Ir impurity in Ti at T = 650 K by ML-DFT-r2SCAN -> GB segregation free energy -0.5 eV